Estimated by a model fitted to DFT

estimated r2SCAN run on diamond, Y on C moving with a neighbouring V_C in charge state 0 finished: energy barrier for diffusion (excluding formation) = 9.33 eV
estimated HSE06 run on SiC (F-43m), Co_C bound to a nearest-neighbour C vacancy [+1], 3C finished: migration barrier = 5.62 eV
ML-predicted r2SCAN run on HfZrO4 (Pc), S migration by the interstitial mechanism, ordered ferroelectric, charge 0 finished: migration energy = 0.95 eV
ML-estimated r2SCAN run on GeO2 (P3121), S interstitial with charge -2, α-quartz finished: migration barrier = 0.46 eV
ML-predicted r2SCAN run on WSe2 (P63/mmc), migration of interstitial S, bulk 2H, charge 0 finished: migration barrier = 1.04 eV
ML-predicted r2SCAN run on ZnSe (F-43m), migration of interstitial Zr, zinc-blende, charge +1 finished: diffusion barrier = 1.5 eV
ML-r2SCAN run on Cu2O (Pn-3m), interstitial Ag diffusion, cuprite, charge +1 finished: migration energy = 0.18 eV
ML-estimated r2SCAN run on Al2O3 (C2/m), Nb in interstitial configuration, q = +4, θ-phase finished: activation energy for migration = 1.87 eV
ML-estimated r2SCAN run on tetragonal SrTiO3, N(i), q = +5 finished: migration barrier = 1.72 eV
ML-estimated r2SCAN run on zinc-blende ZnTe, -2 state of Mg_Zn–V_Zn pair finished: migration enthalpy = 1.28 eV
ML-HSE06 run on BeO (P63mc), vacancy-assisted Sc on Be sites (with V_Be) with charge -1, wurtzite finished: migration barrier = 2.27 eV
ML-HSE06 run on ZnO (P63mc), Ru migration by the interstitial mechanism, wurtzite, charge +4 finished: migration barrier = 1.55 eV
surrogate r2SCAN run on CaF2 (#225), interstitial vanadium diffusion, fluorite-type, q=0 finished: migration barrier = 1.25 eV
surrogate r2SCAN run on GaAs (F-43m), interstitial Te diffusion, zinc-blende, charge +1 finished: migration barrier = 1.05 eV
ML-r2SCAN run on silicon, Si-site Mn with an adjacent Si vacancy carrying total charge 0 finished: kinetic barrier to long-range diffusion = 1.25 eV
ML-estimated r2SCAN run on fluorite-type NiSi2, vacancy-mediated Bi_Ni (V_Ni partner) finished: migration barrier = 2.87 eV
ML-predicted r2SCAN run on Y2O3 (Ia-3), interstitial Cu atoms [+2], bixbyite finished: activation energy for migration = 0.87 eV
ML-HSE06 run on ZrSiO4 (I41/amd), C_i in charge state +4, zircon-type finished: kinetic barrier to long-range diffusion = 1.87 eV
ML-r2SCAN run on Ga2O3 (C2/m), +1 state of Mn(i), β-phase finished: migration enthalpy = 0.37 eV
estimated HSE06 run on ZrO2, mobile interstitial W [+6], tetragonal finished: hopping barrier for long-range diffusion = 2.86 eV
ML-r2SCAN run on rock-salt MgO, -1 state of B on the Mg site paired with a Mg vacancy finished: migration barrier = 2 eV
ML-estimated r2SCAN run on BN (F-43m), Au atom at an interstitial site with charge +1, zinc-blende finished: energy barrier for diffusion (excluding formation) = 1.7 eV
surrogate r2SCAN run on Si3N4, interstitial Hf atom in the 0 charge state, β-phase finished: energy barrier for diffusion (excluding formation) = 0.64 eV
surrogate HSE06 run on BAs, interstitially diffusing N in the +3 charge state, zinc-blende finished: hopping barrier for long-range diffusion = 1.83 eV
ML-predicted r2SCAN run on Si2N2O, +2 state of interstitial Mn, orthorhombic finished: rate-limiting migration barrier = 0.39 eV
estimated r2SCAN run on HfSiO4, interstitially diffusing Ge with charge -2, zircon-type finished: activation energy for migration = 0.81 eV
estimated HSE06 run on AlN, +2 state of mobile interstitial Si, wurtzite finished: migration barrier = 1.37 eV
ML-estimated r2SCAN run on TiC (Fm-3m), vacancy-mediated Sn_C (V_C partner), rock-salt finished: energy barrier for diffusion (excluding formation) = 5.57 eV
estimated r2SCAN run on rhombohedral LiTaO3, S(O) diffusing via V(O) in charge state +2 finished: rate-limiting migration barrier = 2.05 eV
ML-predicted HSE06 run on HfO2 (Pca21), -5 state of Fe(Hf) diffusing via V(Hf), polar orthorhombic finished: rate-limiting migration barrier = 2.43 eV
ML-predicted HSE06 run on LaAlO3 (R-3c), +1 state of Bi(i), rhombohedral finished: rate-limiting migration barrier = 1.05 eV
ML-estimated r2SCAN run on Sc2O3, mobile interstitial Zr in the +4 charge state, bixbyite finished: migration energy = 2.32 eV